Machine-learning estimates for possibly hypothetical materials (not simulated directly).

[ML-r2SCAN+rVV10] a-(SnO2)0.553(WO3)0.271(Al2O3)0.094(Ga2O3)0.082 (remark: a learned potential made the glass): formation energy per atom (E_form) = -2.09 eV per atom
[ML-r2SCAN+rVV10] a-(ZrO2)0.663(Y2O3)0.205(HfO2)0.133 (remark: a learned potential made the glass): formation energy per atom (E_form) = -3.76 eV per atom
[ML-r2SCAN+rVV10] a-Si0.96Zr0.04O0.8N0.8 (remark: a learned potential made the glass): formation energy per atom (E_form) = -1.93 eV per atom
[ML-r2SCAN+rVV10] a-Al9Te18Se73 (remark: a learned potential made the glass): formation energy per atom (E_form) = -0.08 eV per atom
[ML-r2SCAN+rVV10] amorphous Hf64Ti19Al17 oxide (remark: a learned potential made the glass): formation energy per atom (E_form) = -3.58 eV per atom
[ML-r2SCAN+rVV10] a-Ga21Ag8Te8Se63 (remark: a learned potential made the glass): formation energy per atom (E_form) = -0.29 eV per atom
[ML-r2SCAN+rVV10] amorphous Si64Ti26Al10 oxide (remark: a learned potential made the glass): formation energy per atom (E_form) = -3.05 eV per atom
[ML-r²SCAN] Zr73Sc27 metallic glass (remark: a learned potential made the glass): formation energy per atom (E_form) = 0.13 eV per atom
[ML-r2SCAN+rVV10] amorphous Ti49Nb30Bi17Si4 oxide (remark: a learned potential made the glass): formation energy per atom (E_form) = -2.87 eV per atom
[ML-r2SCAN+rVV10] amorphous Sr51Lu49 oxynitride with 76% N (remark: a learned potential made the glass): formation energy per atom (E_form) = -1.79 eV per atom
[ML-r2SCAN+rVV10] amorphous Zr83Al11La6 oxide (remark: a learned potential made the glass): formation energy per atom (E_form) = -3.64 eV per atom
[ML-r2SCAN+rVV10] a-Ga45Si40S15 (remark: a learned potential made the glass): formation energy per atom (E_form) = -0.07 eV per atom